junction between β-Ga₁.₂₅Al₀.₇₅O₃ and β-AlGaO₃ on a (001) β-AlIn₀.₂₅Ga₀.₇₅O₃ substrate by an ML model of a dielectric-dependent hybrid + SOC (remark: this method failed a lab check) => band offset CBM(β-AlGaO₃) − CBM(β-Al₀.₇₅Ga₁.₂₅O₃) 0.28 eV
Co5SnP2 (P-4m2) by ML-r2SCAN+rVV10 => estimated band-gap energy 0.00 eV
amorphous germanium scandium yttrium tantalum oxide (Ge₀.₃₈Sc₀.₃₂Y₀.₂₄Ta₀.₀₆O₁.₇₅) by ML-r2SCAN meta-GGA (remark: a learned potential made the glass) => energy of formation -3.00 eV atom⁻¹
tetragonal Ca₄SnPt₃O₁₂ (calcium tin platinum oxide) (P4₁), (100)-oriented surface, from the bulk band edges by ML-HSE06 hybrid DFT => IP 5.52 eV
orthorhombic CaGa₂S₄ (calcium gallium sulfide) (Fddd), Li on the Ca site by ML-r2SCAN with HSE06 band edges (remark: further charges may be stable) => transition level ε(−/0) measured from the VBM 0.56 eV
rhombohedral GaMnTl₂O₆ (gallium manganese thallium oxide) (R3) by ML-r2SCAN+U (remark: without LO-TO splitting) => highest-frequency Γ mode without LO–TO splitting 618 cm^-1
amorphous Si62Zn19Fe15Ti4 oxide by ML-r2SCAN+rVV10 (remark: a learned potential made the glass) => ρ 3.00 g/cm^3
orthorhombic ZnAl₂P₂S (Pmn2₁) by ML-r2SCAN meta-GGA (remark: without LO-TO splitting) => highest-frequency Γ mode without LO–TO splitting 471 cm^-1
SrPb2As2 (R-3m) by ML-r2SCAN+rVV10 => ΔHf -0.65 eV atom⁻¹
β-KBiS₂ (101̄4)/orthorhombic NiSi (001) by ML-r2SCAN+rVV10 (remark: this method failed a lab check) => ideal work of separation 1.28 J/m2
K6Na3GaSb4 (P63/mmc), Mg on Ga's site by ML-r2SCAN+rVV10 with HSE06 band edges (remark: further charges may be stable) => transition level ε(−/0) measured from the VBM 0.62 eV
monoclinic Mg₂Cd₅Cu₅ intermetallic (C2/m) by ML-r2SCAN meta-GGA => room-temperature resistivity 5.3 μΩ-cm
Fm-3m LiI(111) on Fd-3m Ge(111) by ML-r2SCAN+rVV10 (remark: this method failed a lab check) => ideal work of separation 0.53 J/m2
junction between In₀.₃₁₂₅Al₀.₆₈₇₅As₀.₁₈₇₅P₀.₈₁₂₅ and Ga₀.₅₆₂₅Al₀.₄₃₇₅As on a (110) AlAs substrate by ML-HSE06 + SOC (remark: this method failed a lab check) => band offset CBM(Al₀.₄₃₇₅Ga₀.₅₆₂₅As) − CBM(In₀.₃₁₂₅Al₀.₆₈₇₅As₀.₁₈₇₅P₀.₈₁₂₅) 0.27 eV
(201̄)-oriented monoclinic CsHfAsS surface (C2) by an ML model of the study of adsorption in HSE06 (starting from r2SCAN+rVV10's structures) => sulfur adsorption energy calculated with the HSE06 hybrid functional -0.67 eV
Nb3Pt on amorphous Al2O3 with 7 O/nm² between them by ML-r2SCAN meta-GGA (remark: a learned potential made the glass; this method failed a lab check) => EWF 4.55 eV